Estimates for ideal, clean interfaces

Formula, Functional, Remark, Work of separation [J/m²]
tetragonal Ba3SiO5(001) with a monoclinic Pd7Se2(10-1) overlayer, ML-predicted r2SCAN+rVV10, this method failed a lab check: work of separation, 1.04
hexagonal Hf2S(10-10) with a hexagonal TaS2(0001) overlayer, ML-predicted r2SCAN+rVV10, -, 1.57
Fm-3m InTe(110) on P63/mmc Zn(10-10), ML-predicted r2SCAN+rVV10, -, 0.77
tetragonal MgSiAs2(100) with a hexagonal Ta2AlC(0001) overlayer, ML-predicted r2SCAN+rVV10, this method failed a lab check: work of separation, 3.19
P42/mnm RuO2(110) on P63/mmc NiSb(10-10), ML-predicted r2SCAN+rVV10, -, 1.22
fcc Rh(111) with an AlB2-type YbSi2(11-20) overlayer, ML-predicted r2SCAN+rVV10, -, 3.97
cubic ZrRh3(110) with a cubic Co2MnSi(110) overlayer, ML-predicted r2SCAN+rVV10, -, 4.48
orthorhombic AgCuS(010) with a cubic CsPbCl3(100) overlayer, ML-predicted r2SCAN+rVV10, -, 0.46
orthorhombic Bi2S3(100) with a tetragonal CoPt(100) overlayer, ML-predicted r2SCAN+rVV10, this method failed a lab check: work of separation, 1.8
orthorhombic W2C(111) with a cubic V3Sn(100) overlayer, ML-predicted r2SCAN+rVV10, -, 4.68
Pnnm In4Se3(010) on C2/m BiSe2(100), ML-predicted r2SCAN+rVV10, -, 0.56
cubic InSb(110) with an orthorhombic Pd3B(110) overlayer, ML-predicted r2SCAN+rVV10, this method failed a lab check: work of separation, 2
orthorhombic Ru4Si3(001) with a tetragonal CuAu(110) overlayer, ML-predicted r2SCAN+rVV10, -, 3.1
monoclinic TaAs2(20-1) with a tetragonal Nb4O5(101) overlayer, ML-predicted r2SCAN+rVV10, -, 1.74
cubic MgPd(110) with an orthorhombic TiSi(110) overlayer, ML-predicted r2SCAN+rVV10, -, 2.4
P4/nmm BiOF(001) on P21/c Ba2TiO4(001), ML-predicted r2SCAN+rVV10, -, 0.59